Estimated by a model fitted to DFT

With ML-HSE06, we obtain for a single Sn atom replacing Ga with one Mn atom in place of a host In atom as its nearest neighbour in crystalline InGaZnO4, with Ga and Zn ordered in rows (remark: shallow levels aren't counted) a ε(+2/+1) referenced to the valence band edge of 0.57 eV. Calculations on a nearest-neighbor pair of an extra, interstitial Cu atom and interstitial Cu in MgO in Fm-3m with surrogate HSE06 (remark: shallow levels aren't counted) yield a ε(+2/0) − E_V of 5.15 eV.